Estimates from a network trained on simulations for real and hypothetical materials (not first-principles results):

| formula | symmetry | method | imaginary dielectric function ε_2 (interband only) at 1.5 eV |
|---|---|---|---|
| Tb3YIn5Au2 | Cmmm | ML-r2SCAN meta-GGA | 27 |